In place of calculations or measurements, all entries below give a machine-learned model's estimate of what the named method would yield. Some random noise has been added.

With exchange and correlation described by estimated r2SCAN+rVV10, the relaxed separation work for the La(111)/TaB(111) (CrB structure) interface after the addition of 5.9 atoms/nm² of F (remark: this method has passed no lab check, and failed one on pairs that react) is 2.7 J/m².
The entry for Pd(001) on TiN(001) (rock salt structure) with H impurities at 9.8e14 cm⁻² where the two meet (remark: not checked against measurements) records the estimated r2SCAN film-substrate work of separation (including relaxation, with the impurity remaining on the surface where it is more stable) as 1.3 J/m².
With exchange and correlation described by estimated r2SCAN+rVV10, the work of separation after relaxation for Ca(001) deposited over 9.8e14 atoms/cm² of O on rhenium diboride-type ReB2(11-20) (remark: this method has passed no lab check, and failed one on pairs that react) is 0.92 J/m².
Note on an interface holding a sheet density of 9.7e14 H atoms per cm² between Zn(0001) and CrB-type NbB(111) (remark: not checked against measurements): relaxed work of separation (impurity left on the energetically preferred surface) with estimated r2SCAN is 1.10 J/m².
The estimated r2SCAN prediction for the relaxed work of separation (impurity left on the energetically preferred surface) of Al(111) in contact with rock salt-type LiF(001) across an interface containing S at 1/4 monolayer coverage (remark: not checked against measurements) is 0.1 J/m².
The estimated r2SCAN+rVV10 prediction for the relaxed work of separation of CuPd(110) on HfO2(101) (tetragonal zirconia structure) with a sheet density of 8.9e14 S atoms per cm² where the two meet (remark: this method failed a lab check: a work of adhesion's change between two substrates) is about 0.37 J/m2.
System: an interface holding H at 0.29 monolayer coverage between RuAl(110) and Mo2C(111) (ζ-Fe2N structure) (remark: not checked against measurements); functional: estimated r2SCAN; relaxed separation work (lower of the values for leaving the impurity on the film or on the substrate): about 2.6 J/m2.
Estimated r2SCAN | the Cu(111)/CaO(001) (rock salt structure) junction incorporating F at 12.5 atoms per nm² (remark: not checked against measurements) | work of separation after relaxation | about 1.09 J/m2
Question: For TiAl(101)/Pd-ended delafossite-type PdCoO2(0001) with 1/2 ML of C between film and substrate (remark: this method has passed no lab check, and failed one on pairs that react), what is the relaxed film-substrate work of separation in estimated r2SCAN+rVV10? Answer: 4.9 J/m².
Estimated r2SCAN puts the interfacial work of separation for the interface between Co(0001) and wolframite-type MgWO4(010) containing an amount of F equivalent to 1/2 ML (remark: not checked against measurements) at 0.3 J/m².
With estimated r2SCAN+rVV10, the interfacial work of separation for the Y(0001)/Ta-ended CuAl2-type Ta2B(001) boundary decorated with C at 13.5 atoms per nm² (remark: this method has passed no lab check, and failed one on pairs that react) is about 4.1 J/m².
Within the estimated r2SCAN approximation, the relaxed work of separation (impurity left on the energetically preferred surface) for the Al(001)-on-β-gallia-type Ga2O3(010) interface carrying H at a dose of 9.5e14 cm^-2 (remark: not checked against measurements) takes the value 1.2 J/m2.
For the Cd(0001)/V-ended VB2(0001) (aluminium diboride structure) boundary decorated with N at a coverage of 0.57 ML (remark: this method has passed no lab check, and failed one on pairs that react), the relaxed work of separation (impurity left on the energetically preferred surface) expected from estimated r2SCAN+rVV10 is 1.20 J/m².
Q: What is the estimated r2SCAN+rVV10 relaxed work of adhesion for Ta-ended ε-TaN-type TaN(0001) covered first with C impurities at 2.9e14 cm⁻² and then with Ni(111) (remark: this method has passed no lab check, and failed one on pairs that react)? A: 5.4 J/m2.
